Machine-learning estimates, not calculations

crystal, functional, remark, work of separation [J m⁻²]
film of Im3̄m Na(110) on P6₃/m Ca₅P₃O₁₂F(112̄0), surrogate r2SCAN+rVV10, this method failed a lab check: work of separation, 0.7
film of P6₃/mmc Ti₃Al(0001) on I4₁/amd Sn(101), surrogate r2SCAN+rVV10, -, 2.8